Ca0.5Pb0.5SnO3/Sr0.5Pb0.5ZrO3 interface, coherently strained to (001)-oriented BiYO3 by an ML model of a dielectric-dependent hybrid with spin–orbit coupling (remark: this method failed a lab check) -> valence-band offset (Ca0.5Pb0.5SnO3 minus Sr0.5Pb0.5ZrO3) -0.24 eV
amorphous B65N26C9 at 2.341 g/cm³ by ML-r2SCAN+rVV10 (remark: a learned potential made the glass) -> Young's modulus 275 GPa
calcium chromate (CaCrO4) (space group P-1), (001) face, from the bulk band edges by ML-HSE -> VBM depth below vacuum 8.77 eV
WCr2O6 (space group I4_1/acd) by ML-r²SCAN (remark: without LO-TO splitting) -> highest optical phonon frequency at Γ 878 cm-1
Al5Ga6InO18 (space group P3) by ML-r²SCAN -> m_h 5.6 mₑ
P6_3/mmc zirconium(10-10) on top of Pm-3n trichromium silicide (100) by ML-r2SCAN+rVV10 (remark: this method failed a lab check) -> work of interfacial separation 4.57 J m-2
P6_3/mmc hafnium(10-10) on top of P-6m2 indium monoselenide (0001) by ML-r2SCAN+rVV10 (remark: this method failed a lab check) -> work of interfacial separation 2.23 J m-2
K2W3O10 (space group C2/c) by ML-r²SCAN (remark: without LO-TO splitting) -> highest optical phonon frequency at Γ 978 cm-1